Machine-learning estimates, not calculations

crystal; space group; system; method; remark; result
InGaZnO4; P2/m; B on In's site next to Fe on Ga's site, an ordered alloy; ML-HSE06; shallow levels aren't counted; (+2/+1) defect level above the top of the valence band 0.09 eV
hexagonal La2O3; -; As(O)-Ge(La) pair; surrogate HSE06; shallow levels aren't counted; (+8/+6) defect level above the top of the valence band 0.73 eV
α-Al2O3; -; Ba(Al)-Li(Al) pair; surrogate HSE06; shallow levels aren't counted; (-2/-3) defect level above the top of the valence band 2.98 eV
monoclinic Ga2O3; -; Al(Ga)-Ni(i) pair; estimated HSE06; shallow levels aren't counted; (+1/0) defect level above the top of the valence band 3.28 eV
alpha-quartz SiO2; P3221; Nb(Si)-K(i) pair; ML-predicted HSE06; shallow levels aren't counted; (+1/0) defect level above the top of the valence band 4.72 eV
HfZrO4; Pc; F on O's site next to Na on Zr's site, an ordered alloy; estimated HSE06; shallow levels aren't counted; (+1/0) defect level above the top of the valence band 0.74 eV
anatase TiO2; I41/amd; interstitial Cu next to interstitial Ti; ML-HSE06; shallow levels aren't counted; (+6/+5) defect level above the top of the valence band 1.44 eV
zinc-blende Si0.5Ge0.5; -; Pd(Si)-Si(i) pair, alloy in an ordered configuration; ML-estimated HSE06; shallow levels aren't counted; (+1/0) defect level above the top of the valence band 0.33 eV